Calculated results with some random noise added

{"compound": "alpha-quartz SiO2", "system": "substitutional carbon impurity at the silicon site next to a substitutional carbon impurity at the silicon site", "method": "approximate HSE06", "remark": "the host may rearrange around C_Si–C_Si(-1); the host may rearrange around C_Si–C_Si(-2); some electrons of C_Si–C_Si(-2) may be the host's own", "double acceptor level (-1/-2) above Ev [eV]": 7.08}
{"compound": "HfZrO4", "space_group": "Pc", "system": "substitutional nitrogen impurity at the oxygen site next to a substitutional fluorine impurity at the oxygen site, ordered alloy", "method": "approximate HSE06", "acceptor ionization energy (0/-1) [eV]": 5.42}